Estimated by a model fitted to DFT

We ran estimated r2SCAN on migration of interstitial Ti in Ge [Fd-3m] (diamond-cubic, charge +4) and found that its migration barrier is 1.17 eV.
We ran ML-predicted r2SCAN on Si migration by the interstitial mechanism in HfO2 [P21/c] (monoclinic, charge -2) and found that its rate-limiting migration barrier is 2.03 eV.
We ran ML-r2SCAN on interstitial W in charge state +4 in monoclinic ZrO2 and found that its energy barrier for diffusion (excluding formation) is 2.48 eV.
We ran surrogate HSE06 on the +3 state of vacancy-mediated Cl_N (V_N partner) in BN (zinc-blende) and found that its migration barrier is 6.03 eV.
When Hf_int in the +4 charge state in ZnTe [F-43m] (zinc-blende) is calculated with estimated HSE06, the long-range migration barrier is 1.72 eV.
When vacancy-assisted Cl on N sites (with V_N), q = +1 in wurtzite GaN is calculated with ML-predicted HSE06, the activation energy for migration is 4.49 eV.
When interstitial Cl diffusion in Y2O3 [Ia-3] (bixbyite, charge +1) is calculated with surrogate r2SCAN, the energy barrier for diffusion (excluding formation) is 1.51 eV.
When vacancy-mediated Lu diffusion in SiC [F-43m] (3C, on Si's site, paired with a vacancy of Si, charge -2) is calculated with ML-estimated HSE06, the long-range migration barrier is 4.18 eV.
We ran ML-r2SCAN on vacancy-assisted Fe on Sn sites (with V_Sn) in charge state 0 in SnO2 [P42/mnm] (rutile) and found that its kinetic barrier to long-range diffusion is 3.5 eV.
We ran surrogate r2SCAN on As atom at an interstitial site, q = -1 in SrTiO3 (tetragonal) and found that its rate-limiting migration barrier is 1.12 eV.
When the +1 state of the F_As-V_As pair in GaAs [F-43m] (zinc-blende) is calculated with ML-estimated r2SCAN, the migration barrier is 2.45 eV.
We ran ML-predicted r2SCAN on Pt substituting Au and migrating via a Au vacancy in fcc Au and found that its hopping barrier for long-range diffusion is 1.09 eV.